Properties predicted by machine learning for real and hypothetical materials (not first-principles results).

MgTcBr6 (space group C2/m); ML-r2SCAN+U+rVV10; mean electron mass 4.6 electron masses
Nb6V3H8Se5O15 (space group P3m1); ML-r2SCAN+U; mean electron mass 3.4 electron masses
MgMnTe4O11 (space group P21/c); ML-r2SCAN meta-GGA; mean electron mass 2.8 electron masses
Pb24H36N2O4S2 (space group P-1); ML-r2SCAN+rVV10; mean electron mass 0.54 electron masses